# ML estimates for real and hypothetical materials (not simulated directly)

With an ML model of a learned potential, we obtain for amorphous Ge23As10S67 a density of 2.5 g/cm³.